Rough figures, taken from calculations and perturbed at random

approximate HSE06 gives Sn on In's site next to a vacancy of In in bixbyite In2O3 (Ia-3) (remark: the host may rearrange around Sn_In–v_In(+1)) a binding energy (positive if they attract) (Fermi level at mid-gap) of 0.12 eV. approximate HSE06 gives the Al_Ga-Vac_Ga associate in monoclinic gallium(III) oxide (remark: Al_Ga–v_Ga can rearrange into a lower defect; v_Ga can rearrange into a lower defect) a binding energy (positive if they attract) (Al_Ga(0) + v_Ga(0) → Al_Ga–v_Ga(0)) of 0.19 eV. approximate HSE06 predicts that the Ca_La-Si_Al associate in rhombohedral LAO has a binding energy (positive if they attract) (Fermi level at mid-gap) of 0.41 eV. approximate HSE06 predicts that the Al_Ge-P_Ge associate in hexagonal germania has a binding energy (positive if they attract) (Fermi level at the host's own trapped hole's level) of 0.27 eV. approximate HSE06 gives the Ga_Si-Si_C associate in 4H-silicon carbide (P63mc) (remark: Ga_Si–Si_C can rearrange into a lower defect) a binding energy (positive if they attract) (between neutral defects) of 0.73 eV. approximate HSE06 gives the B_N-B_N associate in hexagonal boron nitride a binding energy (positive if they attract) (B_N(0) + B_N(0) → B_N–B_N(0)) of 2.83 eV. approximate HSE06 predicts that Sb on Ge's site next to interstitial H in diamond-cubic Ge (Fd-3m) has a binding energy (positive if they attract) (between neutral defects) of 1.34 eV. approximate HSE06 predicts that the Bi_Si-S_Si associate in diamond cubic silicon has a binding energy (positive if they attract) (Fermi level at the conduction band's bottom) of 1.55 eV. approximate HSE06 predicts that Na on Sr's site next to a vacancy of O in tetragonal SrTiO3 (I4/mcm) (remark: sensitive to the host's soft mode; the perfect host can distort, which the reference lacks) has a binding energy (positive if they attract) (between neutral defects) of 3.43 eV. approximate HSE06 predicts that the Ba_Hf-Y_Hf associate in m-hafnia (remark: Ba_Hf–Y_Hf(0) has rearranged away from the named sites; the host may rearrange around Ba_Hf–Y_Hf(0); the host may rearrange around Ba_Hf(0)) has a binding energy (positive if they attract) (between neutral defects) of 0.46 eV. approximate HSE06 predicts that the S_O-Vac_Zn associate in B4 zinc(II) oxide (remark: S_O–v_Zn(+4) can rearrange into a lower defect; S_O–v_Zn(+4) may not be converged; S_O–v_Zn can rearrange into a lower defect; the host may rearrange around S_O(+2)) has a binding energy (positive if they attract) (S_O(+2) + v_Zn(+1) + h⁺ → S_O–v_Zn(+4)) of 5.39 eV. approximate HSE06 predicts that the Na_Sn-Vac_Sn associate in tetragonal stannous oxide has a binding energy (positive if they attract) (Fermi level at the conduction band's bottom) of 0.21 eV. approximate HSE06 predicts that Al on Zr's site next to Mg on Hf's site in HfZrO4 (Pc) (an ordered alloy) (remark: Al_Zr–Mg_Hf can rearrange into a lower defect) has a binding energy (positive if they attract) (Al_Zr(-1) + Mg_Hf(-2) → Al_Zr–Mg_Hf(-3)) of 0 eV. approximate HSE06 gives the Ga_Si-K_i associate in alpha-quartz silicon dioxide a binding energy (positive if they attract) (between neutral defects) of 7.04 eV. approximate HSE06 predicts that the Al_La-Ge_La associate in A-lanthana has a binding energy (positive if they attract) (Al_La(0) + Ge_La(+1) → Al_La–Ge_La(+1)) of -0.28 eV. approximate HSE06 gives the Hf_Al-Vac_N associate in wurtzite aluminum nitride a binding energy (positive if they attract) (Hf_Al(+1) + v_N(+1) → Hf_Al–v_N(+2)) of -0.72 eV.